These calculated values have been blurred a little, so none is exact.

The entry for the Se-doped a-Ti0.50(Si,Ge)0.50 contact on Si0.5Ge0.5 (wide sample 3, dopant on Ge site 6 in layer 1, coordination 3 Ti + 3 Ge + 2 Si) records the approximate r2SCAN (VASP, unrelaxed) n-SBH change as -0.20 eV.
In the approximate HSE06 + spin-orbit coupling description of an amorphous Ti0.50Si0.50 contact on Si (sample 1) with Al in place of the Si atom at site 7 in the film (adjacent to 6 Ti and 2 Si), the n-SBH change is about -0.07 eV.
This section concerns Al for Ge in plane 1 (site 3, with 2 Ti, 1 Ge and 2 Si as neighbours) at a contact of amorphous Ti0.33(Si,Ge)0.67 on Si0.5Ge0.5, sample 3, whose n-SBH change in approximate r2SCAN (VASP, relaxed) is 0.32 eV.
If approximate r2SCAN (Ansatz, unrelaxed) is used for B replacing Ge in layer 1 at an amorphous Ti0.33(Si,Ge)0.67 contact to Si0.5Ge0.5 (sample 2, site 3, nearest neighbours: 1 Ti, 2 Ge, 1 Si), the resulting n-SBH change is 0.26 eV.
Entry for an amorphous Ti0.50Si0.50 contact on Si (sample 4) with As in place of the Si atom at site 1 in the film (adjacent to 1 Ti and 3 Si): approximate r2SCAN (VASP, relaxed) n-SBH change = about -0.04 eV.
If you need the n-SBH change for In_Si at the a-Ti0.50Si0.50/Si contact (sample 3, plane 2, site 1, neighbours: 1 Ti, 4 Si), approximate r2SCAN (VASP, relaxed, spin orbit: False) gives about 0.3 eV.
This section concerns S for Ge in plane 1 (site 7, with 3 Ti, 2 Ge and 1 Si as neighbours) at a contact of amorphous Ti0.50(Si,Ge)0.50 on Si0.5Ge0.5, wide sample 3, whose n-SBH change in approximate HSE06 + spin-orbit coupling is about -0.11 eV.
What does approximate HSE06 + spin-orbit coupling give for the n-SBH change of S for Si in plane 2 (site 1, with 4 Si as neighbours) at a contact of amorphous Ti0.50Si0.50 on Si, sample 14? -0.1 eV.
As for substitutional B on Ge site 3 (4 Ti and 3 Si neighbors) in the amorphous Ti0.50(Si,Ge)0.50 contact film on Si0.5Ge0.5 (wide sample 3), the n-SBH change with approximate r2SCAN (VASP, unrelaxed) comes out at 0.1 eV.
The approximate HSE06 + spin-orbit coupling functional places the n-SBH change for substitutional P on Si site 1 (1 Ge and 3 Si neighbors) in layer 3 of the a-Ti0.62(Si,Ge)0.38/Si0.5Ge0.5 interface (sample 2) at about -0.5 eV.
In the approximate r2SCAN (VASP, unrelaxed, k points: 2, spin: False) description of C_Si at the a-Co0.50Si0.50/Si contact (sample 4, plane 1, site 3, neighbours: 3 Co, 2 Si), the n-SBH change is 0.07 eV.
We consider substitutional P at the Ge site with 6 Ti and 2 Si neighbours (site 6) in the amorphous layer of the a-Ti0.33(Si,Ge)0.67/Si0.5Ge0.5 contact (sample 4), for which the approximate r2SCAN (VASP, relaxed) n-SBH change is about 0.1 eV.
We report the approximate r2SCAN (Ansatz, unrelaxed, k points: 4) n-SBH change for B for Si in plane 3 (site 3, with 4 Si as neighbours) at a contact of amorphous Ti0.50Si0.50 on Si, sample 7 as 0.4 eV.
The approximate r2SCAN (VASP, relaxed) prediction for the n-SBH change of P_i in the a-Zr0.50Si0.50 layer of a contact to Si (site 2, coordination 3 Zr + 3 Si, sample 2) is about 0.22 eV.
